Q: What does ML-r2SCAN give for the HfO₂–crystalline Ta₃Be interface, with 2 O/nm² at the interface (remark: a learned potential made the glass; this method failed a lab check)?
A: The gate electrode EWF is 3.8 eV.

Task: estimate the ML-r2SCAN result for Re3Ni on amorphous HfO2 (remark: a learned potential made the glass; this method failed a lab check).
Answer: gate electrode EWF 4.2 eV

Task: estimate the ML-r2SCAN result for the Al₂O₃–crystalline W₃TiC₄ interface, with 2 O/nm² at the interface (remark: a learned potential made the glass; this method failed a lab check).
Answer: gate electrode EWF 5.1 eV

Task: estimate the ML-r2SCAN result for the ZrO₂–CoV interface (remark: a learned potential made the glass; this method failed a lab check).
Answer: gate electrode EWF 4.1 eV

Task: estimate the ML-r2SCAN result for the Al₂O₃–CaGa interface (remark: a learned potential made the glass; this method failed a lab check).
Answer: gate electrode EWF 3.3 eV

Q: What does ML-r2SCAN give for crystalline W3HfC4 on amorphous Al2O3 (remark: a learned potential made the glass; this method failed a lab check)?
A: The gate electrode EWF is 4.0 eV.

Q: What does ML-r2SCAN give for the Al₂O₃–crystalline Sn₃AlN₄ interface, with 7 O/nm² at the interface (remark: a learned potential made the glass; this method failed a lab check)?
A: The gate electrode EWF is 5.3 eV.

Q: What does ML-r2SCAN give for the Al₂O₃–crystalline NbRu interface, with 2 O/nm² at the interface (remark: a learned potential made the glass; this method failed a lab check)?
A: The gate electrode EWF is 4.4 eV.

Task: estimate the ML-r2SCAN result for the ZrO₂–Ir₃Ag interface, with 2 O/nm² at the interface (remark: a learned potential made the glass; this method failed a lab check).
Answer: gate electrode EWF 4.9 eV

Q: What does ML-r2SCAN give for crystalline MoTiN2 on amorphous SiO2 (remark: a learned potential made the glass; this method failed a lab check)?
A: The gate electrode EWF is 3.6 eV.

Task: estimate the ML-r2SCAN result for the Al₂O₃–largely disordered IrAl interface (remark: a learned potential made the glass; this method failed a lab check).
Answer: gate electrode EWF 4.3 eV

Q: What does ML-r2SCAN give for the Al₂O₃–PtTc interface (remark: a learned potential made the glass; this method failed a lab check)?
A: The gate electrode EWF is 4.8 eV.

Q: What does ML-r2SCAN give for V3Zn on amorphous HfSiO4 (remark: a learned potential made the glass; this method failed a lab check)?
A: The gate electrode EWF is 4.1 eV.

Task: estimate the ML-r2SCAN result for the Al₂O₃–crystalline ZrC interface (remark: a learned potential made the glass; this method failed a lab check).
Answer: gate electrode EWF 4.3 eV

Q: What does ML-r2SCAN give for the Al₂O₃–crystalline WAu interface, with 2 O/nm² at the interface (remark: a learned potential made the glass; this method failed a lab check)?
A: The gate electrode EWF is 4.8 eV.

Task: estimate the ML-r2SCAN result for the HfSiO₄–crystalline Ir₃Au interface (remark: a learned potential made the glass; this method failed a lab check).
Answer: gate electrode EWF 5.4 eV